Output of a DFT surrogate for known or invented materials:

When Sc3Co2Zn [P4/mmm] is calculated with ML-r²SCAN, the bulk modulus is 91 GPa.
We ran ML-r²SCAN on Zr2MoGe [P4/mmm] and found that its bulk modulus is 144 GPa.
We ran ML-r²SCAN on Ag2ICl2 [C2/m] and found that its bulk modulus is 23 GPa.
We ran ML-r²SCAN on Ca2Zn3Al6 [P-62m, No. 189] and found that its bulk modulus is 66 GPa.
When Rh2ZnP [Cmcm, No. 63] is calculated with ML-r²SCAN, the bulk modulus is 188 GPa.
When Sc8As3NS3 [I4_1md, No. 109] is calculated with ML-r²SCAN, the bulk modulus is 98 GPa.
When Sr2GaSn [P2_1/m, No. 11] is calculated with ML-r²SCAN, the bulk modulus is 34 GPa.
We ran ML-r²SCAN on MgCa3O4 [Cmmm, No. 65] and found that its bulk modulus is 125 GPa.
When B16H14CoN4O2S2 [P-1] is calculated with ML-r2SCAN+rVV10, the bulk modulus is 18 GPa.
We ran ML-r²SCAN on PaOsPO [P4/nmm] and found that its bulk modulus is 178 GPa.
We ran ML-r²SCAN on Ca2CoGe3 [P6/mmm, No. 191] and found that its bulk modulus is 62 GPa.
We ran ML-r²SCAN on Sc2SnIr4Ge3 [P-4m2, No. 115] and found that its bulk modulus is 171 GPa.